Predictions of a model fitted to DFT for real and hypothetical materials (not simulated directly).

Calculations on the K–GaAs(001) interface with ML-r²SCAN yield an interface energy of -0.28 J/m².